ML estimates:

Crystal & Space group & Theory & CIE 1976 lightness \\
\hline
SrLa2Ag3 & P-6m2 & ML-DFT-r2SCAN & 78.7 \\
Y$_{2}$TcIn$_{8}$ & P4/mmm & ML-DFT-r2SCAN & 82.5 \\